Crystal	Symmetry	Theory	Remark	Result
rhombohedral Fe12DyB6	R-3m	ML-DFT-r2SCAN	4f moments left out	largest atomic moment 2.45 μB
triclinic C7H12N2O2	P-1	ML-r2SCAN+rVV10 shifted to the HSE06 gap	-	birefringence at long wavelengths 0.165